Approximate values: calculated results with some random noise added.

Here the ΔSBH for electrons for Sn for Si in plane 4 (site 1, with 1 Ge and 3 Si as neighbours) at a contact of amorphous Ti0.33(Si,Ge)0.67 on Si0.5Ge0.5, sample 4 is given by approximate r2SCAN (Ansatz, on VASP's structure) as about 0.0 eV.
In the case of the Rh(110)/monolayer InSe contact (remark: the sheet didn't stay whole; this method failed a lab check: a barrier's change between two contacts, against spectra), the electron injection barrier from approximate r2SCAN+rVV10 with HSE06 band edges is 0.6 eV.
For the chlorine interstitial at the interface between In$_{0.5}$Al$_{0.5}$As and the In$_{0.5}$Ga$_{0.5}$As(001) substrate (1.44×10¹⁴/cm²), the change in the band discontinuities ΔE$_{v}$ and ΔE$_{c}$ (In$_{0.5}$Al$_{0.5}$As minus In$_{0.5}$Ga$_{0.5}$As) at the approximate r2SCAN level of theory is -0.06 eV.
Checked the approximate HSE06 migration barrier within the (0 0 1) plane for migration of the P interstitial in tungsten diselenide (WSe$_{2}$) (#194, bulk 2H, q = 0, unpaired electrons: 1) and got about 1.91 eV.
Next is Ti$_{3}$AlC(110) [Pm$\bar{3}$m] on top of MgTe$_{2}$O$_{5}$(001) [Pbcn] (remark: this method failed a lab check: a barrier's change between two metals on one substrate), where approximate r2SCAN+rVV10 with HSE06 band edges puts the electron injection barrier at 1.16 eV.
Approximate r2SCAN (VASP, on a learned potential's structure, cutoff ev: 450, mesh ang: 32, semicore: True) puts the GB segregation energy E$_{seg}$ per defect for the W Σ3(112) grain boundary with Si substituted at the tight site at 0.10 eV.
We report the approximate HSE06 association energy (neutral pair from neutral constituents, positive = bound) for an oxygen–silicon divacancy in zirconium silicate (ZrSiO$_{4}$) (#141) (remark: v_O–v_Si can rearrange into a lower defect; v_Si(0) can rearrange into a lower defect; the host may rearrange around v_Si(0); v_Si can rearrange into a lower defect) as 6.0 eV.
Property: impurity energy at the interface relative to the Si interior; system: substitutional S on Ge or Si sites at the Ge/Si(001) interface (1.69×10¹⁴/cm²); approximate r2SCAN value: about 0.05 eV.
